# Approximate values from a learned model for real and hypothetical materials (not first-principles results)

ML-r2SCAN + spin-orbit coupling run on CaNbO3 in P-1 finished: conduction-band spin splitting = 0 meV
ML-r2SCAN + spin-orbit coupling run on C14H16F3NO2 in P-1 finished: conduction-band spin splitting = 0 meV
ML-r2SCAN + spin-orbit coupling run on TlTiHF₆ in P1, #1 finished: conduction-band spin splitting = 3 meV
ML-r2SCAN + spin-orbit coupling run on vacancy-ordered double perovskite cesium platinum iodide finished: conduction-band spin splitting = 0 meV
ML-r2SCAN + spin-orbit coupling run on bismuth magnesium titanate in P4mm, #99 finished: conduction-band spin splitting = 13 meV
ML-r2SCAN + spin-orbit coupling run on Rb₁₁Lu₃BeF₂₂ in Pmn2₁, #31 finished: conduction-band spin splitting = 0 meV
ML-r2SCAN + spin-orbit coupling run on SrLuAgTe₃ in P2₁/m, #11 finished: conduction-band spin splitting = 0 meV
ML-r2SCAN + spin-orbit coupling run on C₉H₆S₂ in P1̄, #2 finished: conduction-band spin splitting = 0 meV